Estimated by a model fitted to DFT

With estimated r2SCAN+rVV10, we obtain for Fm-3m TiN(100) on P2/c GdTaO4(010) (remark: this method failed a lab check: work of separation) a work of separation of 1.1 J/m².

With estimated r2SCAN+rVV10, we obtain for P213 CoSi(111) on P63mc CdBr2(0001) [4H polytype] (remark: this method failed a lab check: work of separation) a work of separation of 0.6 J/m².

Calculations on a film of B2 TbMg(111) on hcp Er(10-10) with estimated r2SCAN+rVV10 yield a work of separation of 2 J/m².

With estimated r2SCAN+rVV10, we obtain for Fm-3m HgPo(110) on I4/mmm Ca4P2O(001) (remark: this method failed a lab check: work of separation) a work of separation of 1 J/m².

With estimated r2SCAN+rVV10, we obtain for a film of β-Mo2N(001) on tetragonal Cu2HgSiTe4(001) (remark: this method failed a lab check: work of separation) a work of separation of 2.2 J/m².

With estimated r2SCAN+rVV10, we obtain for a film of B2 HoMg(100) on chalcopyrite CaGeN2(001) (remark: this method failed a lab check: work of separation) a work of separation of 3.1 J/m².

With estimated r2SCAN+rVV10, we obtain for a film of Cu3Au-type PaIr3(100) on cubic PtAl(110) a work of separation of 4 J/m².

Calculations on a film of cubic SrMg(110) on hcp Lu(10-11) with estimated r2SCAN+rVV10 yield a work of separation of 1.5 J/m².

With estimated r2SCAN+rVV10, we obtain for a film of tetragonal GeO2(100) on monoclinic ScTaO4(110) a work of separation of 1.5 J/m².

With estimated r2SCAN+rVV10, we obtain for a film of cubic TaIr3(100) on cubic HfW2(100) a work of separation of 6.3 J/m².

With estimated r2SCAN+rVV10, we obtain for a film of rhombohedral B(11-20) on cubic BaZrO3(110) a work of separation of 1.7 J/m².

Calculations on a film of tetragonal Sn(100) on cubic LaH2(110) with estimated r2SCAN+rVV10 yield a work of separation of 1.3 J/m².

With estimated r2SCAN+rVV10, we obtain for a film of η′-Cu6Sn5(110) on B2 TiRe(100) a work of separation of 3.7 J/m².

Calculations on Fm-3m Pt(100) on R-3 BaSnF6(10-10) with estimated r2SCAN+rVV10 (remark: this method failed a lab check: work of separation) yield a work of separation of 0.4 J/m².

Calculations on a film of body-centered tetragonal In(110) on antiperovskite Ti3AlN(100) with estimated r2SCAN+rVV10 yield a work of separation of 1.9 J/m².

Calculations on a film of D03 Fe3Al(100) on cubic BaO(100) with estimated r2SCAN+rVV10 (remark: this method failed a lab check: work of separation) yield a work of separation of 1.5 J/m².

Calculations on a film of hexagonal Ti2AlC(0001) on cubic YB12(111) with estimated r2SCAN+rVV10 yield a work of separation of 8.4 J/m².

With estimated r2SCAN+rVV10, we obtain for a film of tetragonal WSi2(001) on PbFCl-type BaHCl(001) (remark: this method failed a lab check: work of separation) a work of separation of 0.5 J/m².

With estimated r2SCAN+rVV10, we obtain for a film of cubic MgAu(111) on cubic CoGa(110) a work of separation of 2.3 J/m².

Calculations on a film of hexagonal NbB2(10-11) on cubic Si(110) with estimated r2SCAN+rVV10 (remark: this method failed a lab check: work of separation) yield a work of separation of 2.4 J/m².

With estimated r2SCAN+rVV10, we obtain for a film of hexagonal Zn(0001) on tetragonal V5Si3(110) a work of separation of 2.9 J/m².

With estimated r2SCAN+rVV10, we obtain for a film of C40 NbGe2(10-11) on tetragonal InBi(001) a work of separation of 1.2 J/m².

Calculations on a film of fcc Pt(100) on tetragonal Cu2HgSiTe4(001) with estimated r2SCAN+rVV10 (remark: this method failed a lab check: work of separation) yield a work of separation of 2.4 J/m².

Calculations on Pnma PdGe(111) on Fm-3m NbC(100) with estimated r2SCAN+rVV10 yield a work of separation of 1.7 J/m².

Calculations on the K(110)/corundum-structured In2O3(01−12) interface with estimated r2SCAN+rVV10 (remark: this method failed a lab check: a work of adhesion's change between two substrates) yield a work of separation of 1 J/m².

Calculations on Fm-3m Cu(100) on Fm-3m VH2(111) with estimated r2SCAN+rVV10 yield a work of separation of 2.6 J/m².

With estimated r2SCAN+rVV10, we obtain for a film of hexagonal Zn(0001) on L21 Co2MnAl(111) a work of separation of 3.2 J/m².

With estimated r2SCAN+rVV10, we obtain for a film of rhombohedral KNdS2(10-14) on rhombohedral KHoS2(10-14) a work of separation of 1.1 J/m².

With estimated r2SCAN+rVV10, we obtain for a film of orthorhombic ZrTe5(010) on tetragonal WSi2(110) a work of separation of 0.9 J/m².

Calculations on a film of cubic Co2MnSi(111) on hexagonal NbSe2(0001) with estimated r2SCAN+rVV10 yield a work of separation of 2 J/m².

Calculations on a film of rhombohedral CdCN2(01-12) on rhombohedral InF3(01-12) with estimated r2SCAN+rVV10 yield a work of separation of 0.8 J/m².

With estimated r2SCAN+rVV10, we obtain for Nb(110) on Ta-ended TaN(10−11) (tungsten carbide structure) (remark: this method has passed no lab check, and failed one on pairs that react) a work of separation of 4.6 J/m².